Estimated by a model fitted to DFT

1. α-Al₂O₃ (space group R-3c), complex formed by an oxygen-on-aluminum antisite defect and a fluorine interstitial defect: ML-estimated HSE06 (remark: shallow levels aren't counted) transition level above valence band (-1/-2) 4.31 eV
2. zinc-blende ZnTe, complex formed by a silicon-for-zinc substitution and a potassium interstitial defect: ML-estimated HSE06 (remark: shallow levels aren't counted) transition level above valence band (+1/-1) 1.81 eV
3. 4H-SiC, complex formed by an aluminum-for-silicon substitution and a fluorine-for-carbon substitution: surrogate HSE06 (remark: shallow levels aren't counted) transition level above valence band (+2/0) 1.56 eV
4. monoclinic HfO₂ (space group P2₁/c), complex formed by a cadmium-for-hafnium substitution and a scandium-for-hafnium substitution: ML-estimated HSE06 (remark: shallow levels aren't counted) transition level above valence band (+1/0) 0.34 eV